Approximate values: calculated results with some random noise added.

Next is Y on Al's site next to a vacancy of Al in wurtzite AlN (P63mc) (remark: Y_Al–v_Al can rearrange into a lower defect; v_Al can rearrange into a lower defect), where approximate PBE0 puts the binding energy (positive if they attract) (Y_Al(0) + v_Al(-3) → Y_Al–v_Al(-3)) at about 0.4 eV.
The binding energy (positive if they attract) (Fermi level at mid-gap) for a N–F defect pair (N(O)–F(O)) in cubic scandia (Ia-3), according to approximate HSE06, is about 0.6 eV.
The predicted binding energy (positive if they attract) (Al_Zr(-1) + Sc_Hf(-1) → Al_Zr–Sc_Hf(-2)) for a Sc–Al defect pair (Sc(Hf)–Al(Zr)) in HZO (Pc, an ordered alloy) (remark: Al_Zr–Sc_Hf can rearrange into a lower defect), using approximate PBE0, is about -0.23 eV.
In this work, the binding energy (positive if they attract) (Mg_Zr(0) + Si_Zr(+1) → Mg_Zr–Si_Zr(+1)) for a Si–Mg defect pair (Si(Zr)–Mg(Zr)) in m-zirconium dioxide (remark: the host may rearrange around Mg_Zr–Si_Zr(+1); a lower state of Mg_Zr–Si_Zr(+1) may be missing) at the approximate r2SCAN level is about 1.5 eV.
The approximate PBE0 binding energy (positive if they attract) (C_O(0) + Zn_Ga(-1) → C_O–Zn_Ga(-1)) for C on O's site next to Zn on Ga's site in beta-Ga2O3 (C2/m) is -0.33 eV.
Within approximate HSE06, the binding energy (positive if they attract) (Fermi level at the valence band's top) for a N–Ga defect pair (N(O)–Ga(Al)) in corundum (aluminum oxide) (remark: Ga_Al–N_O(+4) may not be converged; N_O(+4) may not be converged) comes to about -0.1 eV.
In the case of a N–La defect pair (N(O)–La(Zr)) in HZO (Pc, an ordered alloy), the binding energy (positive if they attract) (La_Zr(-1) + N_O(-1) → La_Zr–N_O(-2)) from approximate PBE0 is -0.5 eV.
This section concerns a Zr–Si defect pair (Zr(Y)–Si(Y)) in cubic yttria, whose binding energy (positive if they attract) (Si_Y(-1) + Zr_Y(-1) → Si_Y–Zr_Y(-2)) in approximate PBE0 is 0.81 eV.
